Calculated results with some random noise added

Within approximate hybrid DFT (HSE06), a complex of Ga on a lattice site and a Li interstitial defect in Ge-I is found to have a binding energy for Ga_Ge (q = -1) + Li_i (q = +1) -> (Ga_Ge–Li_i) (q = 0) (energy released on pairing) of 0.46 eV.
Within approximate hybrid DFT (HSE06), a complex of a La dopant on a Ca site and an O dopant on a F site in α-CaF2 is found to have a binding energy for La_Ca (q = +1) + O_F (q = 0) -> (La_Ca–O_F) (q = +1) (energy released on pairing) of 0.44 eV.
A complex of a La dopant on a Hf site and a missing O atom in HfO2 (Pca2_1) was studied in approximate hybrid DFT (HSE06), where its binding energy for La_Hf (q = -1) + V_O (q = +2) -> (La_Hf–V_O) (q = +1) (energy released on pairing) equals 1.39 eV.
A complex of a La dopant on a Hf site and a Sr dopant on a Hf site in ordered Hf0.5Zr0.5O2 (Pc) (ordered alloy structure) was studied in approximate hybrid DFT (HSE06), where its binding energy for neutral pair from neutral constituents (energy released on pairing) equals 0.19 eV.
Within approximate hybrid DFT (HSE06), a complex of an Ag dopant on a Zn site and a missing Zn atom in zincite (ZnO) is found to have a binding energy for Ag_Zn (q = 0) + V_Zn (q = -2) -> (Ag_Zn–V_Zn) (q = -2) (energy released on pairing) of 0.78 eV.
A complex of a F dopant on an O site and a Hf dopant on a Zr site in baddeleyite (ZrO2) was studied in approximate hybrid DFT (HSE06), where its binding energy for F_O (q = 0) + Hf_Zr (q = 0) -> (F_O–Hf_Zr) (q = 0) (energy released on pairing) equals -0.3 eV.
Within approximate hybrid DFT (HSE06), a complex of a F dopant on an O site and a Hf dopant on a Ge site in α-quartz GeO2 is found to have a binding energy for Fermi level in the middle of the gap (energy released on pairing) of 0.67 eV.
Within approximate hybrid DFT (HSE06), a complex of a C-on-Si antisite defect and a C-on-Si antisite defect in beta-SiC is found to have a binding energy for C_Si (q = 0) + C_Si (q = 0) -> (C_Si–C_Si) (q = 0) (energy released on pairing) of 0 eV.